Estimates, from a fitted model

# ML-estimated a-axis length [nm]; ML-estimated melting point T_m [K]; ML-estimated bulk modulus [GPa]
Rh0.7Ti0.3 (Fm-3m, no. 225): 0.5203 1900 226
K2OsGe17 (Fd-3m, no. 227): 1.168 870 67
ErSb2Pd2 (I4/mmm, no. 139): 0.4370 1500 95
AgGeLa3Se7 (P63, no. 173): 1.056 1500 56
TaN0.9384Sb0.0816 (Fm-3m, no. 225): 0.5421 2600 306
FeYPO (P4/nmm, no. 129): 0.3783 1900 115
OPd3Sm (P4mm, no. 99): 0.4238 1600 138
Na2H6GeO6 (P-3, no. 147): 0.723 690 33.2